| Formula | Space group | System | Theory | Median group velocity of heat-carrying phonons [km s⁻¹] |
|---|---|---|---|---|
| Ca7Zn7Ga2Se7S10 | C2/m | at 300 K | ML-DFT (r2SCAN) | 2.28 |
| SrNi3FeO8 | #12 | 300 K | ML-r2SCAN+U | 3.78 |
| GdO2 | #164 | 300 K | ML-r2SCAN+U+rVV10 | 2.77 |
| La2YRhO6 | #14 | 300 K | ML-DFT (r2SCAN) | 2.79 |
| V3Ga2S2O9F13 | #62 | 300 K | ML-r2SCAN+U | 2.36 |
| YCr(CO3)2 | #14 | 300 K | ML-r2SCAN+U | 3.29 |
| nickel(II) molybdate | #2 | 300 K | ML-r2SCAN+U | 3.07 |
| Ca2ZnAs2 | #72 | 300 K | ML-r2SCAN+rVV10 | 2.47 |
| Li2Mn(VO4)2 | P21/c | at 300 K | ML-r2SCAN+U | 3.37 |
| BaGa2Te2S2 | #66 | 300 K | ML-r2SCAN+rVV10 | 1.63 |
| Hf7TiO16 | #111 | 300 K | ML-r2SCAN+U | 2.82 |
| Zn3Co2Ge3O12 | Ia-3d | at 300 K | ML-r2SCAN+U | 2.95 |
| ZnGa2SiO6 | P42/nmc | at 300 K | ML-DFT (r2SCAN) | 3.51 |
| zinc(II) carbonate | #167 | 300 K | ML-r2SCAN+U | 3.28 |
| MgSnP14 | #62 | 300 K | ML-r2SCAN+rVV10 | 2.15 |
| RbCoCl3 | P63/mmc | at 300 K | ML-r2SCAN+U+rVV10 | 2.31 |
| MgSeO4 | Cmcm | at 300 K | ML-DFT (r2SCAN) | 3.10 |
| Sm2SeCl4 | #15 | 300 K | ML-DFT (r2SCAN) | 2.00 |
| Cu6VNbTe8 | P-4m2 | at 300 K | ML-r2SCAN+rVV10 | 1.70 |
| HgBeTe2 | Pna21 | at 300 K | ML-DFT (r2SCAN) | 1.56 |
| NaGaPt2O6 | #15 | 300 K | ML-DFT (r2SCAN) | 2.84 |
| Ca8Lu4Ta3NbO24 | #2 | 300 K | ML-DFT (r2SCAN) | 3.13 |
| KScSiS4 | #1 | 300 K | ML-r2SCAN+rVV10 | 2.28 |
| BaMg2(PO4)2 | #147 | 300 K | ML-DFT (r2SCAN) | 2.35 |